Machine-learning estimates, not calculations

Within ML-estimated DFT-HSE06, the Be<sub>i</sub>–K<sub>Hf</sub> complex in monoclinic hafnium(IV) oxide is found to have a binding energy (positive if they attract) (K_Hf(-1) + Be_i(+2) → K_Hf–Be_i(+1)) of 0.98 eV.
Within surrogate DFT-HSE06, diffusion of interstitial He in zirconium(IV) oxide in P4<sub>2</sub>/nmc (tetragonal, neutral charge state) is found to have a migration barrier of 1.25 eV.
Within ML-estimated DFT-HSE06, substitutional vanadium on the Si site paired with substitutional S on the Si site in 4H-carborundum is found to have a binding energy (positive if they attract) (S_Si(+2) + vanadium_Si(0) → S_Si–vanadium_Si(+2)) of 0.25 eV.
The Sn<sub>Al</sub>–Ga<sub>Al</sub> complex in θ-aluminum(III) oxide was studied in ML-predicted DFT-HSE06, where its binding energy (positive if they attract) (between neutral defects) equals -0.01 eV.
The C<sub>i</sub>–W<sub>Ga</sub> complex in wurtzite gallium mononitride was studied in ML-estimated DFT-HSE06, where its binding energy (positive if they attract) (W_Ga(+1) + C_i(0) → W_Ga–C_i(+1)) equals 1.67 eV.